Cs₂Pd₄U₆S₁₇ (P4/mnc) | ML-DFT (r2SCAN) (remark: without LO-TO splitting) | ω_max(Γ) 380 cm-1
Cr5B6 (Cmmm) | ML-r²SCAN, quasi-harmonic to first order | αV/3 at room temperature (r2SCAN) 6.0 10⁻⁶/K
Mg₃Pt₅B(010) surface (Pmc2₁) | ML-DFT (r2SCAN) | adsorption energy E_ads of N at the r2SCAN level 0.36 eV
Sr5Au2Ge2 (Cmce), neutral Ge vacancy, Ge-rich | ML-DFT (r2SCAN) | defect formation enthalpy ΔHf 1.70 eV
Zn₄O(AsO₄)₂ (P2₁/c), F on the O site (F_{O}) | ML-hybrid DFT (HSE06) (remark: further charges may be stable) | donor level (0/+) above Ev 3.73 eV
I-42d CaGeN2(001) on I-42d CdSnP2(110) | ML-r²SCAN+rVV10 with HSE06 band edges | valence band discontinuity ΔEv (positive if higher in CaGeN₂) -0.89 eV
Tl(0001) in contact with LaOBr(001) | ML-r²SCAN+rVV10 with HSE06 band edges | n-type barrier height 1.00 eV
Cs₂K₂HgBi₂ (R-3m) | ML-r²SCAN+rVV10 | electron band mass 0.231 m_e
amorphous In38Zn35W27 oxide | ML-r²SCAN+rVV10 (remark: a learned potential made the glass) | density (d) 6.58 g/cc
TaNb2VCr2Ge3 (P-3m1) | ML-DFT (r2SCAN) | heat of formation -0.33 eV per atom
Rh (Fm-3m), isolated Sn impurity | ML-DFT (r2SCAN) | solution energy relative to the elemental solute -0.70 eV
PbSe (Fm-3m), Bi on the Pb site (Bi_{Pb}) | ML-hybrid DFT (HSE06) (remark: further charges may be stable) | donor level (0/+) above Ev 0.73 eV